Machine-learning estimates, not calculations

{"compound": "orthorhombic Al2TiO5 (010) with a cubic DyH2 (111) overlayer", "method": "ML-r2SCAN+rVV10", "remark": "this method failed a lab check: work of separation", "work of separation [J/m²]": 1.5}
{"compound": "pyrochlore Ca2Nb2O7 (110) with a stannite Cu2CdGeTe4 (110) overlayer", "method": "ML-r2SCAN+rVV10", "work of separation [J/m²]": 0.38}
{"compound": "P-31m Ta2N(10-10) on Cmcm Fe3Al2Si4(010)", "method": "ML-r2SCAN+rVV10", "work of separation [J/m²]": 3.42}
{"compound": "half-Heusler YNiSb (110) with a tetragonal MgF2 (110) overlayer", "method": "ML-r2SCAN+rVV10", "work of separation [J/m²]": 1.18}
{"compound": "cubic CoSi2 (110) with a β′-TaRu (101) overlayer", "method": "ML-r2SCAN+rVV10", "work of separation [J/m²]": 4.63}
{"compound": "cubic CdSe (100) with a cubic FeNi3 (111) overlayer", "method": "ML-r2SCAN+rVV10", "remark": "this method failed a lab check: work of separation", "work of separation [J/m²]": 1.94}
{"compound": "fcc Al (100) with a B2 HoRh (111) overlayer", "method": "ML-r2SCAN+rVV10", "work of separation [J/m²]": 3.49}
{"compound": "Pnma PtGe(001) on Cmcm YSi(111)", "method": "ML-r2SCAN+rVV10", "work of separation [J/m²]": 2.21}
{"compound": "P6/mmm SrPd5(10-10) on R-3 CaSnO3(01-12)", "method": "ML-r2SCAN+rVV10", "remark": "this method failed a lab check: work of separation", "work of separation [J/m²]": 1.36}
{"compound": "tetragonal Sr2ZnN2 (001) with a cubic HfW2 (100) overlayer", "method": "ML-r2SCAN+rVV10", "remark": "this method failed a lab check: work of separation", "work of separation [J/m²]": 2.54}
{"compound": "tetragonal InBi (001) with a tetragonal Ti5Si4 (001) overlayer", "method": "ML-r2SCAN+rVV10", "work of separation [J/m²]": 1.9}
{"compound": "R-3m NiCl2(0001) on F-43m BAs(111)B", "method": "ML-r2SCAN+rVV10", "work of separation [J/m²]": 0.27}